Estimates, from a fitted model

# ML-estimated shear modulus [GPa]; ML-estimated bulk modulus [GPa]; ML-estimated indentation hardness [GPa]
Si3Ir5 | 100 278 13
Ge0.5Si0.5C1.017B0.015 | 170 201 27
K2Co2SbF11 | 20 40.1 1.7
Ni9AlY2 | 67 147 6.4
CaFeGe2O6 | 49 108 6.4
ZrMnO (P63/mmc) | 90 149 10
Al2BaGd2O7 | 90 155 10
SrB2 (P6/mmm, #191) | 80 100 12
Ni0.97Cu0.03B | 110 240 16
Sm2Ni1.33Fe0.6Cd | 27 70 3.5
K3AgPb2Br8 | 7.9 17.2 0.43
BaSm2Al2O7 | 100 157 11
Ag2In | 23 78 1.6
Zr2GaC | 90 140 4.8
ZnLiLaSb2 | 28 51 2.8
LaS13 | 7.7 13.4 1.2
Ti0.57Co1.43O3 | 70 178 10
MgCsF3 (Pm-3m, #221) | 34 56 2.2
AlGd3.98Tb0.02 | 25 43.9 1.6
Al2SrEr2O7 (I4/mmm, #139) | 110 183 13
LiC0.864N0.096 | 29 42.7 4.1
Ir2SrGe2 | 67 97 5.9
WYBrO4 | 27 62 3.9
Ba0.92Ni4Sb3.5Sn8.5 (Im-3) | 40 82 4.6